Machine-learning estimates, not calculations

4H-SiC (space group P63mc), Al on C's site next to interstitial H / ML-predicted HSE06 / fixed-charge binding energy for Al_C(-1) + H_i(+1) → Al_C–H_i(0): 1.68 eV
wurtzite GaN, Zr substituting for Ga with an interstitial H atom as its nearest neighbour / surrogate HSE06 / charge-neutral pair binding energy: 1.94 eV
wurtzite AlN (space group P63mc), first-neighbour pair formed by one Sn atom in place of a host Al atom and a single Cd atom replacing Al / surrogate HSE06 / reaction energy gain for Cd_Al(0) + Sn_Al(+1) → Cd_Al–Sn_Al(+1): 0.09 eV
baddeleyite-type HfO2, Lu on the Hf site next to a V_Hf vacancy / estimated HSE06 / binding energy (positive if they attract) (Lu_Hf(-1) + v_Hf(+1) → Lu_Hf–v_Hf(0)): 0.6 eV
Hf0.5Zr0.5O2 in hafnia's polar orthorhombic form, with Hf and Zr in alternate (001) planes, C_O substitution paired with Ta replacing a Zr atom / ML-HSE06 / neutral-state association energy: 2.43 eV
hexagonal La2O3, F atom at an interstitial site paired with a Ni_i interstitial / ML-predicted HSE06 / charge-conserving binding energy for F_i(-1) + Ni_i(+1) → F_i–Ni_i(0): 0.45 eV
crystalline InGaZnO4, with Ga and Zn ordered in rows, N at an O site beside substitutional Cd on the Ga sublattice / ML-HSE06 / binding energy (positive if they attract) (Cd_Ga(-1) + N_O(0) → Cd_Ga–N_O(-1)): -0.07 eV
α-quartz SiO2 (space group P3221), C_O-Nb_Si pair / ML-estimated HSE06 / binding energy for C_O(+1) + Nb_Si(+1) → C_O–Nb_Si(+2): 0.31 eV
alpha-Al2O3 (space group R-3c), Fe on Al's site next to interstitial Na / estimated HSE06 / binding energy (positive if they attract) (Fe_Al(-1) + Na_i(+1) → Fe_Al–Na_i(0)): 0.82 eV
monoclinic ZrO2, W occupying one Zr site adjacent to interstitial Na / ML-estimated HSE06 / complex binding energy for total charge -2: 0.54 eV